Surrogate-model predictions

hexagonal LaGa₂(101̄2)/hexagonal AuSn(101̄0) was studied in ML-r²SCAN+rVV10, where its work of separation equals 2 J/m². Within ML-r²SCAN+rVV10, Os(0001) bonded to C(001) (diamond structure) (remark: this method failed its lab check) is found to have a work of separation of 5 J/m². tetragonal MgGeP₂(110)/tetragonal SeO₂(100) was studied in ML-r²SCAN+rVV10, where its work of separation equals 0.6 J/m². Within ML-r²SCAN+rVV10, tetragonal NbPd₃(001)/cubic Rh(111) is found to have a work of separation of 5.4 J/m². Within ML-r²SCAN+rVV10, hexagonal Ti₃SiC₂(0001)/hexagonal NbSe₂(0001) is found to have a work of separation of 3.3 J/m². Within ML-r²SCAN+rVV10, orthorhombic CaTi₂O₄(010)/tetragonal WSi₂(101) is found to have a work of separation of 2.1 J/m². Within ML-r²SCAN+rVV10, rhombohedral InF₃(011̄2)/orthorhombic Li₃PO₄(110) is found to have a work of separation of 1.2 J/m². cubic ScSe(100)/orthorhombic NaAlF₄(010) was studied in ML-r²SCAN+rVV10 (remark: this method failed a lab check: work of separation), where its work of separation equals 0.2 J/m². Within ML-r²SCAN+rVV10, F-43m BAs(110) on Pm-3m BaSnO3(110) is found to have a work of separation of 2.2 J/m². Within ML-r²SCAN+rVV10, Pnma TiSi(210) on P213 CoSi(100) is found to have a work of separation of 3.1 J/m². Pnnm Ti2Se(010) on Fm-3m Co(110) was studied in ML-r²SCAN+rVV10, where its work of separation equals 4.1 J/m². Pnma HfSi(001) on P-421m AgYTe2(100) was studied in ML-r²SCAN+rVV10 (remark: this method failed a lab check: work of separation), where its work of separation equals 1.3 J/m².